Surrogate-model predictions

I4/mcm W5Si3(101) on Fm-3m LiI(110) was studied in ML-r²SCAN+rVV10 (remark: this method failed a lab check: work of separation), where its W_sep equals 0.7 J m-2.
a HfSi(210)/Nb3Ge(100) junction was studied in ML-r²SCAN+rVV10, where its W_sep equals 3.88 J m-2.
an AgAlSe2(101)/BaSnO3(110) junction was studied in ML-r²SCAN+rVV10, where its W_sep equals 1.58 J m-2.
Within ML-r²SCAN+rVV10, a TaNi2(001)/MgSe2(110) junction (remark: this method failed a lab check: work of separation) is found to have a W_sep of 2.7 J m-2.
Cu(111) on Mo2C(110) (ζ-Fe2N structure) was studied in ML-r²SCAN+rVV10 (remark: this method has passed no lab check, and failed one on pairs that react), where its W_sep equals 3.34 J m-2.
Within ML-r²SCAN+rVV10, an ErMg(110)/Si(110) junction (remark: this method failed a lab check: work of separation) is found to have a W_sep of 3.1 J m-2.
Within ML-r²SCAN+rVV10, a Zr(0001)/K3P(0001) junction (remark: this method failed a lab check: work of separation) is found to have a W_sep of 0.79 J m-2.
Within ML-r²SCAN+rVV10, a CoS2(100)/V(100) junction is found to have a W_sep of 4.59 J m-2.
Within ML-r²SCAN+rVV10, Pa-3 CuS2(100) on P4/mbm V3B2(100) is found to have a W_sep of 4.43 J m-2.
Within ML-r²SCAN+rVV10, a Si2N2O(110)/AlN(10-10) junction is found to have a W_sep of 1.97 J m-2.
Fm-3m NbN(100) on Cmcm Hf3AlN(010) was studied in ML-r²SCAN+rVV10, where its W_sep equals 3.33 J m-2.
Within ML-r²SCAN+rVV10, Pm-3m HoHg(100) on I-42m Cu2ZnSiTe4(001) (remark: this method failed a lab check: work of separation) is found to have a W_sep of 2.43 J m-2.
Within ML-r²SCAN+rVV10, an Al(111)/LiZnN(110) junction (remark: this method failed a lab check: work of separation) is found to have a W_sep of 1.74 J m-2.
a Pd3Te2(110)/Ti4O5(101) junction was studied in ML-r²SCAN+rVV10, where its W_sep equals 3.13 J m-2.
Within ML-r²SCAN+rVV10, a TaAs(103)/HfRu(111) junction is found to have a W_sep of 3.39 J m-2.
Fm-3m Pd(110) on R-3m Ti5Al2C3(0001) was studied in ML-r²SCAN+rVV10, where its W_sep equals 5.29 J m-2.
a NaHF2(11-20)/GaPO4(10-10) junction was studied in ML-r²SCAN+rVV10, where its W_sep equals 1.14 J m-2.
Within ML-r²SCAN+rVV10, Mo(110) on CoO-terminated PtCoO2(01−11) (delafossite structure) (remark: this method has passed no lab check, and failed one on pairs that react) is found to have a W_sep of 3.66 J m-2.
Within ML-r²SCAN+rVV10, a Ni3Sn4(100)/Rh(111) junction is found to have a W_sep of 3.27 J m-2.
an Au(110)/ThNi2(10-11) junction was studied in ML-r²SCAN+rVV10, where its W_sep equals 3.02 J m-2.
Os(0001) on HfSi2(101) (C49 structure) was studied in ML-r²SCAN+rVV10 (remark: this method has passed no lab check, and failed one on pairs that react), where its W_sep equals 3.97 J m-2.
Within ML-r²SCAN+rVV10, a BaO(100)/CuInTe2(001) junction is found to have a W_sep of 0.46 J m-2.
Within ML-r²SCAN+rVV10, a Ho(10-11)/W2B(211) junction is found to have a W_sep of 3.83 J m-2.
Pnnm NiSb2(101) on Fm-3m VN(100) was studied in ML-r²SCAN+rVV10, where its W_sep equals 1.13 J m-2.